# Output of a DFT surrogate for materials that may not exist (not simulated directly)

ML-DFT (r2SCAN) run on amorphous Ta-Zr-Te-O (cation ratio Ta:Zr:Te = 71:15:14) (remark: a learned potential made the glass) finished: static dielectric constant ε_0 = 19.5